compound & symmetry & system & theory & remark & result \\
\hline
BaSnF₆ (101̄0) deposited on MgS (100) & - & - & ML-r²SCAN+rVV10 with HSE06 band edges & - & valence offset (film less substrate) -5.56 eV \\
zinc germanium dinitride (ZnGeN$_{2}$) & Pna2$_{1}$ & iron atom occupying a zinc lattice site & ML-r²SCAN with HSE06 band edges & further charges may be stable & transition level above valence band (+1/0) 1.93 eV \\